Machine-learning estimates for real and hypothetical materials (not calculations)

ML-r²SCAN gives Ag₃Y₂CsTe₅ [#63] a static dielectric constant ε0 of 15.6.
ML-r²SCAN gives amorphous 63.2SrO-18.1La₂O₃-11Al₂O₃-7.7SiO₂ (mol%) (remark: a learned potential made the glass) an E_form of -3.20 eV/atom.
ML-HSE06 gives cadmium-site indium (In_Cd) in BeCd₄Se₅ [#82] (remark: further charges may be stable) a (1+/0) charge transition level above the VBM of 1.97 eV.
ML-r²SCAN predicts that Cu₂Sr₄O₇(100) surface [#14] (from the bulk band edges) has an E_vac − E_VBM of 3.47 eV.